ML estimates

compound  symmetry  case  theory  result
Fm-3m CdF2(111) on Cmcm CaSO4(100)  -  -  ML-r2SCAN+rVV10 with HSE06 band edges  band offset VBM(film) − VBM(substrate) -0.95 eV
Mg3Sn2GeTe6  P-3m1  (01-12) surface  ML-r2SCAN+rVV10  ionisation energy 4.36 eV